BaxPb1−xSnO3 (x = 0.5)/SrSnO3 interface, strained to PrScO3 (001) by an ML model of a dielectric-dependent hybrid with spin–orbit coupling (remark: this method failed a lab check) -> electron barrier from the first layer into the second 0.50 eV
Ba3La3AlGaN2 (P-3m1) by ML-HSE06 -> predicted band gap 0.00 eV